Surrogate-model predictions for known or invented materials.

film of La3In on 6H-SiC (0001); ML-r2SCAN with HSE06 band edges (remark: this method failed a lab check); n-type Schottky barrier height 0.86 eV
RuTe2 (100) on hexagonal Si3N4 (10-10); ML-r2SCAN+rVV10 (remark: this method failed a lab check); work of separation per unit area 1.27 J/m^2